Estimates for ideal, clean interfaces

When NbIr(101) on a BaSnO3(100) substrate is calculated with ML-r2SCAN+rVV10 (remark: this method failed a lab check: work of separation), the interface separation energy is 3 J m-2.
We ran ML-r2SCAN+rVV10 on YCu5(0001) on a BaF2(110) substrate (remark: this method failed a lab check: work of separation) and found that its interface separation energy is 1.1 J m-2.
We ran ML-r2SCAN+rVV10 on P-6m2 MoP(0001) on Pm-3m Rb3AuO(100) (remark: this method failed a lab check: work of separation) and found that its interface separation energy is 0.9 J m-2.
We ran ML-r2SCAN+rVV10 on Au(110) on an Ag2BaGeS4(110) substrate (remark: this method failed a lab check: work of separation) and found that its interface separation energy is 1.4 J m-2.
When NdAlO3(0001) on a BaCO3(100) substrate is calculated with ML-r2SCAN+rVV10, the interface separation energy is 1.1 J m-2.
We ran ML-r2SCAN+rVV10 on P6/mmm SrPd5(10-10) on F-43m SiC(100) (remark: this method failed a lab check: work of separation) and found that its interface separation energy is 4.8 J m-2.
We ran ML-r2SCAN+rVV10 on Nb2GaC(0001) on an YGa2(10-11) substrate and found that its interface separation energy is 3.5 J m-2.
We ran ML-r2SCAN+rVV10 on Pna21 MgGeN2(010) on Fdd2 Ag2O3(010) and found that its interface separation energy is 2.7 J m-2.
When Ir4Si5(10-1) on a GaS(0001) substrate is calculated with ML-r2SCAN+rVV10 (remark: this method failed a lab check: work of separation), the interface separation energy is 0.6 J m-2.
When Fd-3m PrPt2(100) on P63/mmc Ti(10-11) is calculated with ML-r2SCAN+rVV10, the interface separation energy is 4.1 J m-2.
We ran ML-r2SCAN+rVV10 on β-W(111) on an Y4C5(100) substrate and found that its interface separation energy is 2.9 J m-2.
We ran ML-r2SCAN+rVV10 on InTe(110) on a CoSi2(110) substrate and found that its interface separation energy is 1.4 J m-2.